ML-r2SCAN gives Ba₂Ru₂Ge₂O (C2/m) a plasma frequency of 2.24 eV.

ML-r2SCAN predicts that CaY₂Pd₃Al₃ (Pmmn) has a plasma frequency of 3.61 eV.

ML-HSE06 with spin–orbit coupling gives the InGaAs (In content 31.25%)/GaAsP (P content 68.75%) heterojunction, (001) orientation, at the in-plane lattice constant of GaSb (remark: this method failed a lab check) an electron barrier from the first layer into the second of 0.31 eV.

ML-r2SCAN and HSE06 gives LaTcO₄ (I4₁/amd) a static permittivity of 13.0.